Approximate values from a learned model for real and hypothetical materials (not calculations).

LaAg4Au5 (space group P-1) by ML-r2SCAN => maximum Drude plasma frequency 5.00 eV